Machine-learning estimates for known or invented materials:

amorphous Si0.69K0.18Na0.13O1.535 by ML-r²SCAN with HSE06's shift (remark: a learned potential made the glass; this method failed a lab check) → estimated Tauc bandgap Eg 6.07 eV
amorphous Si0.64Al0.23Ca0.13O1.755 by ML-r²SCAN with HSE06's shift (remark: a learned potential made the glass; this method failed a lab check) → estimated Tauc bandgap Eg 6.82 eV